1. TcMnP (No. 62): ML-r2SCAN meta-GGA transverse sound speed 3.80 km/s
2. Hf8Cl10Cu2F4N4O2 (P21/c): ML-r²SCAN+rVV10 transverse sound speed 1.95 km/s
3. Ta6VMo (Cmmm): ML-r2SCAN meta-GGA transverse sound speed 2.18 km/s
4. Pu5Pt3 (No. 193): ML-r2SCAN meta-GGA transverse sound speed 1.30 km/s